Neural-network predictions for real and hypothetical materials.

ML-HSE06 with spin-orbit coupling where it matters, over all directions run on monoclinic Fe2Ge2O7 (C2/c), carriers: electrons finished: effective mass of electrons = 15.2 m₀
ML-r2SCAN+rVV10 run on tetragonal In2Te2S (I41md) finished: effective mass of electrons = 0.31 m₀
ML-r²SCAN run on triclinic RaSrVHN2O2 (P-1) finished: effective mass of electrons = 2.8 m₀
ML-r2SCAN+rVV10 run on hexagonal LuHBrCl (P63mc) finished: effective mass of electrons = 1.45 m₀
ML-r²SCAN run on rhombohedral NaNbN2 (sodium niobium nitride) (R-3m) finished: effective mass of electrons = 0.65 m₀
ML-r2SCAN+rVV10 run on hexagonal Tl6PbS4 (thallium lead sulfide) (P63mc) finished: effective mass of electrons = 0.39 m₀
ML-r²SCAN run on trigonal Po2Al2Hf3Se8 (P-3m1) finished: effective mass of electrons = 0.48 m₀
ML-r2SCAN+U run on Cr3Co2W3O11 (C2) finished: effective mass of electrons = 7.1 m₀
ML-r²SCAN run on K6Na2Mg3CdSi4 (P21/m) finished: effective mass of electrons = 0.40 m₀
ML-r²SCAN run on K3TaO4 (Fmmm) finished: effective mass of electrons = 0.56 m₀
ML-r2SCAN+rVV10 run on triclinic C16H10Cl10KNO (P-1) finished: effective mass of electrons = 6.1 m₀
ML-r2SCAN+rVV10 run on monoclinic MnO2Br2 (C2/m) finished: effective mass of electrons = 2.38 m₀
ML-r2SCAN+rVV10 run on Re2Bi2Sb2O13 (P21) finished: effective mass of electrons = 3.1 m₀
ML-r2SCAN+rVV10 run on tetragonal Cs2KCa2Cl7 (cesium potassium calcium chloride) (I4/mmm) finished: effective mass of electrons = 0.48 m₀
ML-r²SCAN run on orthorhombic Sr5NbN5 (strontium niobium nitride) (Pbcm) finished: effective mass of electrons = 0.42 m₀
ML-r2SCAN+rVV10 run on orthorhombic ZrBrCl2 (Cmcm) finished: effective mass of electrons = 1.36 m₀
ML-r²SCAN run on CaYScTiO6 (Pc) finished: effective mass of electrons = 2.33 m₀
ML-r2SCAN+rVV10 run on Cs2CeLi2S4 (P1) finished: effective mass of electrons = 38 m₀
ML-r²SCAN run on orthorhombic Ca2(AsO4)Cl (Pbcm) finished: effective mass of electrons = 0.51 m₀
ML-r²SCAN run on Mg6MnN5 (Pmc21) finished: effective mass of electrons = 3.0 m₀
ML-r²SCAN run on monoclinic Ca2O(MoO4) (C2/m) finished: effective mass of electrons = 7.7 m₀
ML-r²SCAN run on triclinic GdYTe3MoO12 (P1) finished: effective mass of electrons = 4.8 m₀
ML-r2SCAN+rVV10 run on monoclinic C7Cs14ClNO2 (P21/m) finished: effective mass of electrons = 1.01 m₀
ML-r2SCAN+rVV10 run on triclinic AlAsTe2S2 (P1) finished: effective mass of electrons = 0.52 m₀
ML-r²SCAN run on NaGdHfO4 (Pbcm) finished: effective mass of electrons = 0.93 m₀
ML-r2SCAN+U run on monoclinic NiWO4 (nickel tungsten oxide) (C2/m) finished: effective mass of electrons = 3.7 m₀
ML-r²SCAN run on tetragonal Cu3SiO5 (I4/mmm) finished: effective mass of electrons = 7.3 m₀
ML-r2SCAN+rVV10, without spin-orbit coupling, over all directions run on monoclinic Hf6Ta4Sn3Ge5O38 (P2) finished: effective mass of electrons = 1.45 m₀
ML-r²SCAN run on orthorhombic Sr3Pb2(BO3)3Cl (C2221) finished: effective mass of electrons = 1.27 m₀
ML-r²SCAN run on triclinic Zn2GaV3O11 (zinc gallium vanadium oxide) (P-1) finished: effective mass of electrons = 6.6 m₀
ML-r2SCAN+rVV10 run on triclinic C22H40N10O8 (P-1) finished: effective mass of electrons = 9.7 m₀
ML-r2SCAN+rVV10, without spin-orbit coupling, over all directions run on Ge8BC8P (P3m1) finished: effective mass of electrons = 0.34 m₀